Estimated by a model fitted to DFT

dicopper oxide (Cu₂O) (Pn-3m), complex of Sr on the Cu site and Na on the Cu site | surrogate DFT-HSE06 | E_bind ((Na_{Cu}–Sr_{Cu}) (q = -1) from Na_{Cu} (q = 0) + Sr_{Cu} (q = -1), isolated defects minus complex): 0.12 eV
2H-tungsten(IV) selenide (P6₃/mmc), complex of Ni in an interstitial position and Cu in an interstitial position | estimated DFT-HSE06 | E_bind ((Cuᵢ–Niᵢ) (q = +2) from Cuᵢ (q = +1) + Niᵢ (q = +1), isolated defects minus complex): -0.38 eV
monoclinic HfO2 (P21/c), S on O's site next to interstitial K | estimated DFT-HSE06 (remark: shallow levels aren't counted) | (5+/3+) charge transition level above the VBM: 1.29 eV
Si (Fd-3m), Co migration by the vacancy mechanism, diamond-cubic, on Si's site, paired with a vacancy of Si, charge +1 | ML-DFT-HSE06 | migration barrier: 1.44 eV
wurtzite aluminium nitride, interstitial Fe (Feᵢ) diffusion, singly positive | surrogate DFT-r2SCAN | migration barrier: 1.19 eV
α-Al2O3 (R-3c), Be on Al's site next to C on O's site | surrogate DFT-HSE06 | E_bind ((Be_{Al}–C_{O}) (q = -3) from Be_{Al} (q = -1) + C_{O} (q = -2), isolated defects minus complex): -0.69 eV
m-zirconium oxide, complex of K in an interstitial position and F in an interstitial position | ML-predicted DFT-HSE06 | E_bind ((Fᵢ–Kᵢ) (q = 0) from Fᵢ (q = -1) + Kᵢ (q = +1), isolated defects minus complex): 0.66 eV
rhombohedral LaAlO3 (R-3c), C on O's site next to Sr on La's site | estimated DFT-HSE06 (remark: shallow levels aren't counted) | (2−/3−) charge transition level above the VBM: 3.65 eV
zincblende gallium monoarsenide (F-43m), complex of Nb on the Ga site and In on the Ga site | ML-predicted DFT-HSE06 | E_bind (EF at the CBM, isolated defects minus complex): 0.06 eV
sinoite (disilicon dinitride oxide), complex of a missing N atom and Nb on the Si site | surrogate DFT-HSE06 (remark: shallow levels aren't counted) | (2+/+) charge transition level above the VBM: 1.59 eV
rutile tin(IV) oxide (P4₂/mnm), complex of In on the Sn site and In on the Sn site | ML-DFT-HSE06 | E_bind (EF at the VBM, isolated defects minus complex): 0.33 eV
cubic diamond (carbon), complex of Na in an interstitial position and substitutional Ga | ML-DFT-HSE06 | E_bind ((Ga_{C}–Naᵢ) (q = +1) from Ga_{C} (q = 0) + Naᵢ (q = +1), isolated defects minus complex): 0.79 eV
hafnium zirconate (HfZrO₄) (Pc), complex of K in an interstitial position and Ag on the Hf site, ordered alloy structure | surrogate DFT-HSE06 (remark: shallow levels aren't counted) | (0/−) charge transition level above the VBM: 1.37 eV
β-gallia, interstitial Pd (Pdᵢ) diffusion, singly positive | surrogate DFT-HSE06 | migration barrier: 0.3 eV
indium gallium zinc oxide (InGaZnO₄) (P2/m), complex of La on the Zn site and K on the In site, ordered alloy structure | surrogate DFT-HSE06 | E_bind (EF at the VBM, isolated defects minus complex): -0.11 eV
wurtzite zinc monoxide (P6₃mc), complex of Ti on the Zn site and Cu on the Zn site | estimated DFT-HSE06 (remark: shallow levels aren't counted) | (2+/+) charge transition level above the VBM: 1.84 eV
zircon (ZrSiO₄), complex of Fe on the Si site and Al on the Si site | ML-predicted DFT-HSE06 | E_bind ((Al_{Si}–Fe_{Si}) (q = -1) from Al_{Si} (q = -1) + Fe_{Si} (q = 0), isolated defects minus complex): 0.18 eV
Y2O3 (Ia-3), N migration by the interstitial mechanism, bixbyite, charge +3 | surrogate DFT-HSE06 | migration barrier: 0.97 eV
garnet Y₃Al₅O₁₂, interstitial N (Nᵢ) diffusion, triply negative | surrogate DFT-HSE06 | migration barrier: 1.72 eV
Cu (Fm-3m), Ca migration by the vacancy mechanism, fcc, on Cu's site, paired with a vacancy of Cu | ML-predicted DFT-r2SCAN | migration barrier: 1.04 eV
rutile germanium oxide, interstitial Ca (Caᵢ) diffusion, doubly positive | surrogate DFT-HSE06 | migration barrier: 0.4 eV
alpha-quartz SiO2 (P3221), K on Si's site next to Nb on Si's site | surrogate DFT-HSE06 | E_bind ((K_{Si}–Nb_{Si}) (q = -1) from K_{Si} (q = -2) + Nb_{Si} (q = +1), isolated defects minus complex): 2.42 eV
In2O3 (Ia-3), Cu migration by the vacancy mechanism, bixbyite, on In's site, paired with a vacancy of In, charge -5 | ML-estimated DFT-HSE06 | migration barrier: 1.84 eV
BAs (F-43m), Zr migration by the interstitial mechanism, zinc-blende, charge +2 | estimated DFT-HSE06 | migration barrier: 2.62 eV
3C-carborundum (F-43m), complex of P on the C site and Bi on the C site | ML-estimated DFT-HSE06 (remark: shallow levels aren't counted) | (+/0) charge transition level above the VBM: 2.15 eV
tetragonal strontium titanium oxide (I4/mcm), complex of vanadium in an interstitial position and Fe on the Ti site | surrogate DFT-HSE06 (remark: shallow levels aren't counted) | (+/0) charge transition level above the VBM: 2.74 eV
2H-molybdenum(IV) sulfide (P6₃/mmc), complex of N in an interstitial position and Y on the Mo site | surrogate DFT-HSE06 | E_bind (EF at midgap, isolated defects minus complex): 1.03 eV
GaSb (F-43m), O migration by the interstitial mechanism, zinc-blende, charge -2 | ML-DFT-r2SCAN | migration barrier: 1.69 eV
zircon-type hafnium(IV) silicate, complex of Sb on the Hf site and N on the O site | surrogate DFT-HSE06 (remark: shallow levels aren't counted) | (3+/2+) charge transition level above the VBM: 0.68 eV
wurtzite gallium mononitride (P6₃mc), complex of C in an interstitial position and Si on the Ga site | ML-DFT-HSE06 | E_bind (EF at the CBM, isolated defects minus complex): 1.05 eV
h-boron nitride (P6₃/mmc), complex of Ti on the B site and O on the N site | estimated DFT-HSE06 (remark: shallow levels aren't counted) | (0/−) charge transition level above the VBM: 5.33 eV
β-trisilicon tetranitride, complex of O in an interstitial position and Li on the Si site | surrogate DFT-HSE06 | E_bind (EF at midgap, isolated defects minus complex): 0.2 eV